Neural-network predictions for real and hypothetical materials (not simulated directly)

ML-r2SCAN+rVV10 with HSE06 band edges run on R-3c ScBO3(10-11) on P21/m PbTi3O7(001) finished: valence band step from PbTi3O7 to ScBO3 = -1.18 eV
ML-r2SCAN+rVV10 run on IrGe(101) [Pnma] on a PdGa(100) [P213] substrate (remark: this method failed a lab check) finished: work of separation = 2.60 J m⁻²
ML-r2SCAN+rVV10 run on B16H12N2O5Pb (No. 15) finished: average electron effective mass = 2.70 mₑ
an ML model of the study of adsorption in HSE06 (starting from r2SCAN's structures) run on Ca3Al2As4 (C2/c), (10-1) surface finished: HSE06-calculated hydrogen adsorption energy ΔE_H = 0.76 eV
ML-r2SCAN run on GaN(0001)/YGa2 interface finished: interfacial energy γ = 1.10 J m⁻²
ML-r2SCAN+rVV10 with HSE06 band edges run on Cd(0001) deposited on LaInO3(100) (orthorhombic perovskite type) finished: electron Schottky barrier = 1.29 eV
ML-r2SCAN+rVV10 with HSE06 band edges run on I41md TaAs(001) on Pnma YAlO3(100) (remark: this method failed a lab check) finished: electron Schottky barrier = 2.63 eV
ML-PBEsol run on AlRhCoZr (No. 216) finished: shear modulus G = 74 GPa
ML-r2SCAN run on InHgAgSe3 (No. 12) finished: r2SCAN electronic dielectric constant = 9.7
ML-r2SCAN+D3 run on amorphous Sb13Ge6Se81 (remark: a learned potential made the glass) finished: formation energy per atom = -0.03 eV/atom
ML-r2SCAN+rVV10 run on C8H7Cl2N3S (No. 2) finished: effective mass of holes = 7.1 mₑ
ML-r2SCAN+rVV10 with HSE06 band edges run on film of Ti(0001) [P63/mmc] on InGaN2(010) [Pmc21] [wurtzite (10-10)] (remark: this method failed a lab check) finished: electron Schottky barrier = -0.07 eV
ML-r2SCAN+rVV10 run on AuBiPb2S4 (No. 8), (112) slab finished: valence band maximum below the vacuum level = 5.04 eV
ML-HSE06 run on Sc2HfPt3MgSb2 (I-4m2) finished: estimated E_gap = 0.95 eV
an ML model of a learned potential run on amorphous As31S69 finished: ρ = 2.74 g cm⁻³
ML-r2SCAN run on In2Tm13 (No. 12), Tm_In–In_Tm double antisite, charge: 0 finished: energy cost of swapping two nearby atoms = 1.04 eV
ML-r2SCAN+rVV10, quasi-harmonic to first order run on MgZn2Te2Se (P42/mcm) finished: direction-averaged linear expansion coefficient α_L(300 K) computed with the r2SCAN functional = 6.5 ppm/K
an ML model of the study of adsorption in HSE06 (starting from r2SCAN's structures) run on Ca2Ir2ZnGa3 (Cm), (010) surface finished: HSE06-calculated sulfur adsorption energy ΔE_S = -2.20 eV
ML-HSE06 on a learned potential's paths run on C12H13NO5 (P21), O migration by the vacancy mechanism, charge: -2, path: the easiest finished: diffusion barrier = 0.94 eV
ML-r2SCAN+rVV10 run on NbBi24Sb7Te48 (No. 1) finished: bulk modulus K = 24.1 GPa
ML-r2SCAN run on amorphous Si48Ge20Se32 (remark: a learned potential made the glass) finished: total dielectric constant (electronic + ionic) = 12.7
ML-r2SCAN run on Sr3GeO5 (No. 130), (201) slab, from the bulk band edges finished: valence band maximum below the vacuum level = 4.47 eV
ML-r2SCAN run on magnesium in hexagonal close-packed cobalt at 500 K finished: grain boundary segregation free energy = -0.47 eV
ML-PBE0 run on WV7Ca12O32 (No. 1) (remark: without LO-TO splitting) finished: top zone-centre optical mode = 957 cm⁻¹
ML-r2SCAN run on Sr2CuP2O8 (No. 12), (20-1) slab, from the bulk band edges finished: valence band maximum below the vacuum level = 4.90 eV
ML-r2SCAN+U+rVV10 run on WMnNaBr8Cl2 (No. 15) finished: average electron effective mass = 2.40 mₑ
ML-r2SCAN run on amorphous Si0.88Ta0.07Sc0.05O1.462N0.365 (remark: a learned potential made the glass) finished: formation energy per atom = -2.49 eV/atom
ML-r2SCAN run on KSb3O4Cl2 (No. 38), (100) slab, from the bulk band edges finished: valence band maximum below the vacuum level = 5.74 eV
ML-r2SCAN run on Ti with Mn in solid solution (450 K) finished: grain boundary segregation free energy = -0.16 eV
an ML model of the study of adsorption in HSE06 (starting from r2SCAN+rVV10's structures) run on PdSc2 (No. 140), (211) slab finished: HSE06-calculated hydrogen adsorption energy ΔE_H = -1.14 eV
ML-HSE06 + spin-orbit coupling run on AlSb/Al0.875In0.125As interface grown on InAs(001) (remark: this method failed a lab check) finished: valence band step from In0.125Al0.875As to AlSb = 0.43 eV
ML-r2SCAN run on Y6Ga6RePt3 (C2/m), (40-3) surface finished: E_surf = 1.35 J m⁻²